Formula & Symmetry & System & Theory & Remark & Result \\
\hline
SmBaB5O10 & P21/c & - & ML-DFT-r2SCAN & - & valence-band hole effective mass 11.4 m_0 \\
stack of two MnSe$_{2}$ monolayers & - & - & ML-r2SCAN+rVV10 & this method failed a lab check & energy per unit area required to separate the layers 0.316 J m-2 \\
YPdGa & Pnma & - & ML-DFT-r2SCAN & - & plasma energy ħω_p 3.87 eV \\
InAs/In$_{x}$Ga$_{1-x}$As (x = 0.3125) heterojunction, coherently strained to (001)-oriented In$_{0.5625}$Al$_{0.4375}$P & - & - & ML-HSE06 + spin-orbit coupling & this method failed a lab check & ΔE$_{c}$ (In$_{0.3125}$Ga$_{0.6875}$As relative to InAs) 0.29 eV \\
HfTa$_{2}$Nb & Immm, no. 71 & - & ML-DFT-r2SCAN & - & predicted band gap E$_{g}$ 0.00 eV \\
SnO$_{2}$–GeO$_{2}$ glass (83 mol% SnO$_{2}$, 17 mol% GeO$_{2}$) & - & - & ML-r2SCAN with HSE06's shift & a learned potential made the glass; this method failed a lab check & predicted Tauc bandgap E$_{g}$ 2.32 eV \\
Mg2TeSe & P3m1 & Cr on Mg's site & ML-DFT-HSE06 & further charges may be stable & transition level ε(0/+) measured from the VBM 0.38 eV \\
Lu$_{2}$Cu$_{2}$In & P4/mbm, no. 127 & Cu–In antisite pair, charge: 0 & ML-DFT-r2SCAN & - & formation energy of a pair of neighbouring anti-site defects 1.40 eV \\
Be$_{2}$Si$_{2}$As$_{3}$P & C2, no. 5 & point defect $\mathrm{Li_{Be}}$ & ML-DD-RSH-CAM & further charges may be stable & transition level ε(-/0) measured from the VBM 0.04 eV \\
GeO$_{2}$(100) (rutile structure) covered by CoAl(110) & - & - & ML-r2SCAN+rVV10 & this method failed a lab check & reversible work per unit area to separate the interface into two free surfaces 1.65 J m-2 \\
TmMgGe & P4/nmm, no. 129 & (112)-oriented surface & ML-DFT-r2SCAN & - & E$_{vac}$ − E$_{F}$ 3.73 eV \\
La8Rh & I4/mmm & - & ML-DFT-r2SCAN & - & predicted band gap E$_{g}$ 0.00 eV \\
Ti$_{8}$Ge & Fmmm, no. 69 & - & ML-DFT-r2SCAN & - & shear elastic modulus 48.9 GPa \\
CoIn & P-6m2, no. 187 & (10-10)-oriented surface & ML-DFT-r2SCAN & - & surface energy γ 0.95 J m-2 \\
As$_{41}$Sb$_{29}$S$_{30}$ glass (at.%) & - & - & ML-r2SCAN+D3 & a learned potential made the glass & formation energy 0.00 eV atom⁻¹ \\
CsIrTeO$_{6}$ & Imma, no. 74 & - & ML-DFT-r2SCAN & - & mean κ$_{lat}$ at room temperature with no phonon–isotope scattering (r2SCAN phonon BTE) 5.6 W m⁻¹ K⁻¹ \\
CsTaBr$_{6}$ & F-43m, no. 216 & (110)-oriented surface, from the bulk band edges & ML-DFT-HSE06 & - & valence band maximum below the vacuum level 7.42 eV \\
ZrNbGa6 & P63/mmc & - & ML-DFT-r2SCAN & - & predicted band gap E$_{g}$ 0.00 eV \\
In$_{6}$Bi & R-3, no. 148 & - & ML-DFT-PBEsol & - & predicted band gap E$_{g}$ 0.00 eV \\
1L-InSe/In(101) interface & - & - & ML-r2SCAN+rVV10 & - & unrelaxed W$_{sep}$ 0.35 J m-2 \\
cubic SiC$_{2}$N$_{4}$(110)/orthorhombic InPO$_{4}$(011) & - & - & ML-r2SCAN+rVV10 & this method failed a lab check & work per unit area to separate the interface into two free surfaces 0.90 J m-2 \\
TiAu6Al & C2/m & - & ML-DFT-r2SCAN & - & plasma energy ħω_p 3.53 eV \\
V deposited on AlN(0001) & - & - & ML-r2SCAN with HSE06 band edges & this method failed a lab check & n-type Schottky barrier height 2.77 eV \\
amorphous Zn39In36Sn18W7 oxide & - & - & ML-r2SCAN+rVV10 & a learned potential made the glass & tensile modulus 102 GPa \\